formula	symmetry	theory	result
orthorhombic H27C13N18O5	Amm2	ML-r²SCAN+rVV10	valence-band separation E_v1 − E_v2 0.520 eV
orthorhombic CuNiZn4	Cmcm	ML-r2SCAN meta-GGA	interband part of Im ε(ω) at a photon energy of 3 eV 14.5